Surrogate-model predictions

At the ML-r2SCAN level, interstitially diffusing As in the +5 charge state in quartz-type GeO2 shows a migration barrier of 1.47 eV.

According to ML-estimated HSE06, Fe in interstitial configuration, q = +1 in Ga2O3 (β-phase) has a migration enthalpy of 0.1 eV.

At the surrogate r2SCAN level, Te_P with a neighbouring V_P in charge state -2 in InP (zinc-blende) shows a diffusion barrier of 2.72 eV.

At the ML-predicted HSE06 level, mobile interstitial Lu, q = +1 in orthorhombic Si2N2O shows a migration barrier of 1.16 eV.

According to ML-estimated HSE06, Al atom at an interstitial site carrying total charge -1 in GaAs (zinc-blende) has a migration barrier of 1.18 eV.

According to surrogate r2SCAN, interstitial Ru diffusion in ZnTe (space group F-43m) (zinc-blende, charge +1) has a rate-limiting migration barrier of 0.65 eV.

According to ML-HSE06, interstitial Ta atoms, q = +1 in Sc2O3 (bixbyite) has a hopping barrier for long-range diffusion of 2.26 eV.

At the ML-estimated r2SCAN level, migration of interstitial N in In2O3 (space group Ia-3) (bixbyite, charge -3) shows a kinetic barrier to long-range diffusion of 2.03 eV.

At the ML-predicted HSE06 level, Re migration by the vacancy mechanism in SiC (space group F-43m) (3C, on Si's site, paired with a vacancy of Si, charge 0) shows a migration barrier of 4.8 eV.

According to surrogate HSE06, N migration by the interstitial mechanism in HfO2 (space group P21/c) (monoclinic, charge +1) has a migration barrier of 2.49 eV.

At the estimated r2SCAN level, diffusing Nb interstitials, q = +5 in θ-Al2O3 shows a diffusion barrier of 2.2 eV.

According to estimated r2SCAN, La(i), q = +3 in LiTaO3 (space group R3c) (rhombohedral) has a migration barrier of 3.07 eV.